Within ML-r²SCAN with HSE06 band edges, oxygen at the antimony position in ZnCdGe2Sb4 (I-4, #82) (remark: further charges may be stable) is found to have a transition level above valence band (0/-1) of 0.00 eV.
Within ML-r²SCAN with HSE06 band edges, a fluorine self-interstitial in CaGeF6 (R-3m, #166) (remark: further charges may be stable) is found to have a transition level above valence band (0/-1) of 3.07 eV.
Within ML-r²SCAN+rVV10 with HSE06 band edges, nitrogen at the oxygen position in Be7H7NaO4 (P2_1/c, #14) (remark: further charges may be stable) is found to have a transition level above valence band (0/-1) of 2.72 eV.
Lithium at the cadmium position in ZnCd2MgTe4 (I-4, #82) was studied in ML-HSE06 hybrid DFT (remark: further charges may be stable), where its transition level above valence band (0/-1) equals 0.08 eV.
Within ML-r²SCAN with HSE06 band edges, a silver vacancy defect in Ag2SiS3 (P2_1/c, #14) (remark: further charges may be stable) is found to have a transition level above valence band (0/-1) of 0.23 eV.
Ti on Hf's site in HfZrTi2O8 (C2/c) was studied in ML-HSE06 hybrid DFT (remark: further charges may be stable), where its transition level above valence band (0/-1) equals 3.59 eV.
Within ML-DD-RSH-CAM, a copper vacancy defect in CuLu6Dy3GeSe7S9 (P6_3, #173) (remark: further charges may be stable; 4f levels left out) is found to have a transition level above valence band (0/-1) of 0.35 eV.
Within ML-r²SCAN with HSE06 band edges, fluorine at the oxygen position in TaLi4Na4As3O14 (P1, #1) (remark: further charges may be stable) is found to have a transition level above valence band (0/-1) of 3.59 eV.
Lithium at the strontium position in Sr(NO3)2 (strontium nitrate) (Pa-3, #205) was studied in ML-r²SCAN with HSE06 band edges (remark: further charges may be stable), where its transition level above valence band (0/-1) equals 2.16 eV.
Within ML-HSE06 hybrid DFT, a molybdenum self-interstitial in MoSi2P4 (R3m, #160) (remark: further charges may be stable) is found to have a transition level above valence band (0/-1) of 0.96 eV.
Magnesium at the scandium position in Sc2Se3 (scandium(III) selenide) (Fddd, #70) was studied in ML-r²SCAN+rVV10 with HSE06 band edges (remark: further charges may be stable), where its transition level above valence band (0/-1) equals 0.00 eV.
A calcium vacancy defect in Ca5Na2Si4S8 (P-3m1, #164) was studied in ML-HSE06 hybrid DFT (remark: further charges may be stable), where its transition level above valence band (0/-1) equals 0.28 eV.
Fe on Cd's site in Cd2TeSe (I-42d) was studied in ML-HSE06 hybrid DFT (remark: further charges may be stable), where its transition level above valence band (0/-1) equals 1.79 eV.
Within ML-HSE06 hybrid DFT, interstitial Sr in Cs2SrGeCl6 (Fm-3m) (remark: further charges may be stable) is found to have a transition level above valence band (0/-1) of 3.69 eV.
Within ML-r²SCAN with HSE06 band edges, copper at the magnesium position in MgCa2Li4Si2N6 (C2/m, #12) (remark: further charges may be stable) is found to have a transition level above valence band (0/-1) of 2.53 eV.
An oxygen vacancy defect in CrO3 (chromium trioxide) (P-1, #2) was studied in ML-DD-RSH-CAM (remark: further charges may be stable), where its transition level above valence band (0/-1) equals 3.88 eV.
Within ML-r²SCAN with HSE06 band edges, a nitrogen vacancy defect in BeCN2 (Pca2_1, #29) (remark: further charges may be stable) is found to have a transition level above valence band (0/-1) of 4.17 eV.
Within ML-r²SCAN+rVV10 with HSE06 band edges, C on S's site in ZrS3 (P21/m) (remark: further charges may be stable) is found to have a transition level above valence band (0/-1) of 1.58 eV.
Magnesium at the yttrium position in SbY3Se6 (P2_1/m, #11) was studied in ML-r²SCAN+rVV10 with HSE06 band edges (remark: further charges may be stable), where its transition level above valence band (0/-1) equals 0.14 eV.
An aluminum substitutional in Ge (germanium) (Cmcm, #63) was studied in ML-HSE06 hybrid DFT (remark: further charges may be stable), where its transition level above valence band (0/-1) equals 0.02 eV.
Within ML-HSE06 hybrid DFT, a zirconium vacancy defect in Zr3Ga4O12 (C2/m, #12) (remark: further charges may be stable) is found to have a transition level above valence band (0/-1) of 1.68 eV.
Within ML-HSE06 hybrid DFT, Mg on Ga's site in GaAlP2 (P-4m2) (remark: further charges may be stable) is found to have a transition level above valence band (0/-1) of 0.04 eV.
Within ML-r²SCAN with HSE06 band edges, zinc at the aluminum position in AlSr2BaO4F (I4/mcm, #140) (remark: further charges may be stable) is found to have a transition level above valence band (0/-1) of 1.51 eV.
Aluminum at the tin position in Sn2MgO3 (Pnma, #62) was studied in ML-HSE06 hybrid DFT (remark: further charges may be stable), where its transition level above valence band (0/-1) equals 1.25 eV.